Estimates for ideal, clean interfaces

Im-3m Fe(110) on P6/mmm TiB2(10-12) | ML-predicted r2SCAN+rVV10 | work of separation 4 J/m²
P63/mmc Co(0001) on R-3m Bi2Te3(0001) | ML-predicted r2SCAN+rVV10 (remark: this method failed a lab check: work of separation) | work of separation 1.2 J/m²
Ag(111)/Hf<sub>3</sub>Al<sub>3</sub>C<sub>5</sub>(0001) interface | ML-predicted r2SCAN+rVV10 | work of separation 2.6 J/m²
Fm-3m Au(100) on P4/mmm MnPd(110) | ML-predicted r2SCAN+rVV10 | work of separation 3 J/m²
Cmcm CaTi2O4(001) on Pm-3m FeNi3(111) | ML-predicted r2SCAN+rVV10 | work of separation 2.6 J/m²
TiB<sub>2</sub>(10-12)/MnF<sub>2</sub>(110) interface | ML-predicted r2SCAN+rVV10 (remark: this method failed a lab check: work of separation) | work of separation 2 J/m²
R-3m MoB2(10-14) on P6/mmm YSi2(10-11) | ML-predicted r2SCAN+rVV10 | work of separation 2.4 J/m²
hexagonal YSi<sub>2</sub>(11-20)/Na<sub>2</sub>S(111) interface | ML-predicted r2SCAN+rVV10 (remark: this method failed a lab check: work of separation) | work of separation 0.4 J/m²
TbNiSb(110)/ScPtSb(110) interface | ML-predicted r2SCAN+rVV10 | work of separation 2.8 J/m²
P63/mmc CuS(0001) on P-3m1 CaMg2As2(10-11) | ML-predicted r2SCAN+rVV10 (remark: this method failed a lab check: work of separation) | work of separation 1 J/m²
Fm-3m K2SiF6(111) on F-43m AlAs(110) | ML-predicted r2SCAN+rVV10 | work of separation 0.2 J/m²
NdHg(110)/MgAu(111) interface | ML-predicted r2SCAN+rVV10 | work of separation 1.9 J/m²
CoPt(101)/Ge(110) interface | ML-predicted r2SCAN+rVV10 (remark: this method failed a lab check: work of separation) | work of separation 2.8 J/m²
Ag<sub>3</sub>Sn(100)/BaAl<sub>2</sub>O<sub>4</sub>(0001) interface | ML-predicted r2SCAN+rVV10 (remark: this method failed a lab check: work of separation) | work of separation 0.8 J/m²
TmAu(110)/ScSe(100) interface | ML-predicted r2SCAN+rVV10 | work of separation 1.3 J/m²
Fd-3m MgCu2(100) on Cmcm Zr3AlN(021) | ML-predicted r2SCAN+rVV10 | work of separation 3 J/m²
MgO<sub>2</sub>H<sub>2</sub>(0001)/cubic GeTe(111) interface | ML-predicted r2SCAN+rVV10 | work of separation 0.2 J/m²
ZrB<sub>12</sub>(111)/Na<sub>3</sub>Sb(0001) interface | ML-predicted r2SCAN+rVV10 (remark: this method failed a lab check: work of separation) | work of separation 1.2 J/m²
Fm-3m YP(100) on P4/mmm MnPd(001) | ML-predicted r2SCAN+rVV10 | work of separation 2.8 J/m²
CoSi(100)/Co<sub>2</sub>B(101) interface | ML-predicted r2SCAN+rVV10 | work of separation 4 J/m²
Pm-3m ZrRh3(100) on I4/mcm Ta2Ni(211) | ML-predicted r2SCAN+rVV10 | work of separation 6.2 J/m²
P63/mmc Tb(0001) on P21/m MoTe2(001) | ML-predicted r2SCAN+rVV10 | work of separation 2 J/m²
P42/mnm MgF2(100) on P4/nmm SrHBr(001) | ML-predicted r2SCAN+rVV10 | work of separation 0.2 J/m²
hexagonal YSi<sub>2</sub>(10-11)/LaCu<sub>2</sub>(0001) interface | ML-predicted r2SCAN+rVV10 | work of separation 2.4 J/m²
Ba<sub>2</sub>Nb<sub>5</sub>O<sub>9</sub>(001)/YCuO<sub>2</sub>(11-22) interface | ML-predicted r2SCAN+rVV10 (remark: this method failed a lab check: work of separation) | work of separation 1.9 J/m²
Cmcm Y3Ge4(001) on P-62m TaN(10-10) | ML-predicted r2SCAN+rVV10 | work of separation 4 J/m²
Pnma PtSi(101) on P42/mnm TiO2(110) | ML-predicted r2SCAN+rVV10 (remark: this method failed a lab check: work of separation) | work of separation 1 J/m²
R-3m Ti5Al2C3(0001) on Fm-3m Pt(100) | ML-predicted r2SCAN+rVV10 | work of separation 6.3 J/m²
Pm-3m BaMoO3(100) on F-43m AgI(100) | ML-predicted r2SCAN+rVV10 (remark: this method failed a lab check: work of separation) | work of separation 0.8 J/m²
Cu<sub>3</sub>Al(021)/BaO<sub>2</sub>(001) interface | ML-predicted r2SCAN+rVV10 (remark: this method failed a lab check: work of separation) | work of separation 1.5 J/m²
tetragonal MoO<sub>2</sub>(101)/MgI<sub>2</sub>(0001) interface | ML-predicted r2SCAN+rVV10 (remark: this method failed a lab check: work of separation) | work of separation 0.3 J/m²
TaMoN(001)/K(100) interface | ML-predicted r2SCAN+rVV10 | work of separation 0.6 J/m²